cubic PdCu3(111)/tetragonal silver hexafluorotantalate (102) was studied in ML-r2SCAN+rVV10, where its shortest film–substrate distance equals 2.14 angstrom.